Properties predicted by machine learning for possibly hypothetical materials (not calculations).

When P6322 Ni3N(0001) on Fd-3m YPt2(110) is calculated with ML-r²SCAN+rVV10 (remark: this method failed a lab check), the work of separation is 3.76 J/m².
When a cubic NdPt2(100)/cubic MgO(100) stack is calculated with ML-r²SCAN+rVV10 (remark: this method failed a lab check), the work of separation is 0.99 J/m².
We ran ML-r²SCAN+rVV10 on P31c Si3N4(10-10) on P21/c TaON(111) (remark: this method failed a lab check) and found that its work of separation is 2.69 J/m².
We ran ML-r²SCAN+rVV10 on an orthorhombic Y3Ge4(001)/hexagonal WB2(0001) stack (remark: this method failed a lab check) and found that its work of separation is 3.44 J/m².